Estimates, from a fitted model

# ML-estimated band gap [eV]; ML-estimated volume per atom [Å^3]; ML-estimated melting temperature T_m [kelvin]; ML-estimated bulk modulus B [GPa]; ML-estimated high-frequency permittivity
Rb$_2$Tl$_{10}$H$_6$O$_{19}$, 2.17 13.50 974 80 4.83
Fe$_4$ClBr$_3$O$_4$, 2.23 18.17 1012 32.3 5.01
Sb$_{0.91}$Bi$_{0.09}$SI, 1.79 29.7 702 20.5 9.6
KAl3Ta2S10, 2.23 23.2 1254 25.8 5.4
Sn4Se3O, 0.90 25.2 972 32.6 14.4
Te$_{0.05}$Pb$_{0.95}$O, 2.24 19.79 1036 28.9 6.2
GdAl$_3$Zn$_4$O$_{10}$, 4.55 11.63 1896 152 3.32
Ca$_{0.2}$Cd$_{0.8}$F$_2$, 7.07 13.07 1283 95 2.34